Neural-network predictions for real and hypothetical materials

ML-r²SCAN+U run on Cs3K2Ga5O10 (space group Fd-3m) finished: hole mass = 10 m_e
ML-r²SCAN with HSE06's shift run on Hf0.64Lu0.15Zr0.13Ta0.08O1.965 glass (remark: a learned potential made the glass; this method failed a lab check) finished: estimated Tauc gap = 5.1 eV
an ML model of the study of a defect (r²SCAN, against HSE06's band edges, with one trapped carrier's self-interaction removed) run on KTl3(SeO3)2 (space group C2/m), oxygen-site chlorine (remark: further charges may be stable) finished: defect's formation energy in mid-gap, under the growth that favours it = 1.5 eV
ML-r²SCAN run on Zr2V3Ir (space group R-3m) finished: bulk modulus = 186 GPa
ML-r²SCAN with hybrid band edges run on a-Sm0.7Hf0.3O1.65/SiGe3 heterojunction (remark: a learned potential made the glass; this method failed a lab check; 4f levels left out) finished: electron barrier = 2.3 eV
ML-r²SCAN on a learned potential's paths run on Sn2Nb2O7 (space group P1), migration of the oxygen vacancy, ion charge: -2, path: the easiest finished: migration barrier = 0.7 eV
ML-r²SCAN+rVV10 run on monolayer SnS on HfSiS finished: unrelaxed work of separation = 0.3 J/m²
ML-r²SCAN run on ZrW2 on AlGaSb2(110) finished: interface energy = 0.6 J/m²
ML-r²SCAN run on ZnIr2Pt (space group Pmma) finished: bulk modulus = 272 GPa
ML-r²SCAN+rVV10 with HSE06 band edges run on R3m MoS2(0001) on Fd-3m Ge(110) finished: valence offset (film less substrate) = -0.7 eV
ML-r²SCAN run on non-crystalline Pd62Zr38 (remark: a learned potential made the glass) finished: formation energy = -0.7 eV/atom
an ML model of a dielectric-dependent hybrid + spin-orbit coupling run on PbTiO3/LaAl0.75Sc0.25O3 grown on K0.5Na0.5NbO3(001) (remark: this method failed a lab check) finished: electron barrier from the first layer into the second = 2.5 eV
ML-r²SCAN run on GaTeHPbC4O9 (space group P-1) finished: energy of formation = -1.2 eV/atom
ML-r²SCAN run on Tb on c-BN(001) finished: interface energy = 1.0 J/m²
ML-r²SCAN+rVV10 run on Cs3Hg2Br2F5 (space group I4/mmm) finished: mean electron mass = 0.5 m_e
ML-HSE06 + spin-orbit coupling run on ZnSe/ZnTe0.1875Se0.8125 grown on Zn0.5Mg0.5S(110) (remark: this method failed a lab check) finished: hole barrier from the first layer into the second = -0.4 eV